Estimates, from a fitted model

Columns: ML-estimated lattice constant a [Å]; ML-estimated thermal conductivity [W/(cm K)]; ML-estimated elastic modulus [GPa]; ML-estimated melting temperature T_m [K]; ML-estimated enthalpy of formation [eV/atom]
cubic Nd3MnO8 (P2_13) = 8.10 0.0224 133 1800 -2.96
hexagonal Nb2P0.4As0.6C (P6_3/mmc) = 3.296 0.288 333 2600 -0.79
tetragonal CeGePd3 (P4mm) = 4.773 0.067 108 1400 -0.84
hexagonal PdTe0.19Bi0.81 (P6_3/mmc) = 5.041 0.162 69 1000 -0.36
TmOs2Ge2 (I4/mmm) = 4.098 0.113 160 2100 -0.45
rhombohedral FeTlF6 (R-3) = 5.335 0.0211 49.0 780 -2.19
tetragonal ordered Al0.5In0.5Sb (I-42d) = 6.38 0.072 66 950 -0.21
tetragonal BiCuPS4 (I4_1/acd) = 8.43 0.0080 44.6 930 -0.36
hexagonal Y3Ni0.5Sn0.8Si0.2S7 (P6_3) = 10.13 0.0111 81 1500 -1.73
cubic Nb0.63Cr0.37 (Im-3m) = 4.007 0.431 156 2200 0.00
Sr2FeO2Cu1.42Mg0.08Se2 (I4/mmm) = 4.023 0.0243 92 1500 -1.80
ErMg2Cu9 (P63/mmc) = 4.982 0.51 117 1200 -0.16
trigonal LiYSb2Ru2 (P-3m1) = 4.771 0.114 124 1500 -0.62
tetragonal BaCaPCl (P4/nmm) = 4.452 0.0159 53 1600 -1.92
cubic Zn9.69As0.6Co2.66 (I-43m) = 9.44 0.124 145 1100 -0.14
cubic BaSPb (P2_13) = 6.94 0.0360 46.0 1400 -1.39
tetragonal Ba2CoO2Cu1.94Mn0.01S2 (I4/mmm) = 4.057 0.0164 97 1500 -1.61
hexagonal Eu3La5I (P6_3/mcm) = 9.85 0.0216 31.3 1200 -0.37
tetragonal Au5Cl4La10 (I4/mcm) = 6.61 0.088 51 1400 -1.26
hexagonal PI (P-6m2) = 5.846 0.0234 21.1 500 -0.10
Na0.66Co0.7Mn0.3O2 (R-3m) = 5.344 0.0399 113 1400 -1.64
hexagonal RuZn (P6_3/mmc) = 2.741 0.430 218 1600 -0.07
La2Ti3NiO10 (I4/mmm) = 4.035 0.0178 213 2000 -3.25
ZnTe2 (Pa-3) = 7.29 0.0163 59 970 -0.35